Estimated by a model fitted to DFT

monoclinic ZrO2 in P21/c, Fe on Zr's site next to Ga on Zr's site / ML-HSE06 / association energy for Fe_{Zr}^{•} + Ga_{Zr}^{×} -> (Fe_{Zr}–Ga_{Zr})^{•} (energy cost of separating the pair) 0.49 eV
α-CaF2, Ni interstitial defect next to an In dopant on a Ca site / ML-estimated HSE06 / association energy for neutral defects (energy cost of separating the pair) 0.69 eV